Every entry in this file is a machine-learned estimate of what the listed functional would return, not a calculated or measured result. Some random noise has been added.

Within the ML-predicted DFT-HSE06 approximation, the cumulative binding energy for a single In3GaV defect in diamond-cubic Ge (Fd-3m) (remark: all defects neutral) takes the value 3.4 eV.
Modelling the vacancy-centred Ga2SnV cluster in Si with ML-predicted DFT-HSE06, one finds that the total binding energy (neutral cluster relative to all its separate neutral parts, positive if bound) is 4.0 eV.
Within ML-predicted DFT-HSE06, the association energy (neutral pair from neutral constituents, positive means attraction) for a $\mathrm{Fe_{Zr}}$-$\mathrm{C_{i}}$ pair in tetragonal ZrSiO$_{4}$ (I4$_{1}$/amd, No. 141) comes to 4.5 eV.
The best-site segregation energy for the sulfur-on-Si substitution at the TaRh₃/SiGe(001) interface (remark: an idealized interface), according to ML-predicted DFT-r2SCAN, is -1.0 eV.
The relaxed separation work (lower of the values for leaving the impurity on the film or on the substrate) obtained with ML-predicted DFT-r2SCAN for an overlayer of Cr(110) on CaF₂(111) with 1.2e15 nitrogen atoms per square centimetre at the buried interface (remark: not checked against measurements) is about 0.2 J m⁻².
Evaluating the complex binding energy (isolated defects minus complex) for neutral defects for Te_O–Si_O in m-hafnium oxide with ML-predicted DFT-HSE06 gives 1.2 eV.
Question: For an interface holding 2/3 ML of phosphorus between TiN(001) and La-terminated La₂SiO₅(010) (remark: this method failed a lab check: a work of adhesion's change between two substrates), what is the work of adhesion (energy per area to part the interface into relaxed surfaces, leaving the impurity where the energy is lower) in ML-predicted r²SCAN+rVV10? Answer: 0.81 J m⁻².
This section concerns the Sc interstitial complexed with Ag on the Ti site in rutile (TiO2), whose pair binding energy (neutral defects, > 0 is attractive) in ML-predicted DFT-HSE06 is 5.2 eV.
